Machine-learning estimates, not calculations

ML-r2SCAN+rVV10 run on BPO4 (100) with a Ta (100) overlayer (remark: this method failed a lab check: work of separation) finished: W_sep = 0.93 J/m2
ML-r2SCAN+rVV10 run on Fm-3m NbC(100) on P21/m Ir4Si5(001) finished: W_sep = 2.54 J/m2
ML-r2SCAN+rVV10 run on Cs2P3 (001) with a LaPt2 (111) overlayer (remark: this method failed a lab check: work of separation) finished: W_sep = 0.98 J/m2
ML-r2SCAN+rVV10 run on I41/a SrAu2O4(112) on Fm-3m SrSe(100) finished: W_sep = 0.86 J/m2
ML-r2SCAN+rVV10 run on hexagonal La (0001) with a SrAg5 (0001) overlayer finished: W_sep = 2 J/m2
ML-r2SCAN+rVV10 run on Au(001) on YB6(111) (calcium hexaboride structure) (remark: this method has passed no lab check, and failed one on pairs that react) finished: W_sep = 1.97 J/m2
ML-r2SCAN+rVV10 run on ZnAs (001) with an InN (10-10) overlayer finished: W_sep = 1.78 J/m2
ML-r2SCAN+rVV10 run on P63/mcm Hf5Si3(0001) on P63/mmc Li3As(0001) (remark: this method failed a lab check: work of separation) finished: W_sep = 2.2 J/m2
ML-r2SCAN+rVV10 run on Pb (111)/LiAlO2 (100) (γ-LiAlO2 structure) (remark: this method failed a lab check: a work of adhesion's change between two substrates) finished: W_sep = 0.35 J/m2
ML-r2SCAN+rVV10 run on AlPO4 (10-10) with a RbHoS2 (10-14) overlayer finished: W_sep = 0.58 J/m2
ML-r2SCAN+rVV10 run on Ti3AlC2 (0001) with a cubic NbN (100) overlayer finished: W_sep = 3.61 J/m2
ML-r2SCAN+rVV10 run on I4/mmm ZrH2(101) on P6/mmm YGa2(10-11) finished: W_sep = 1.96 J/m2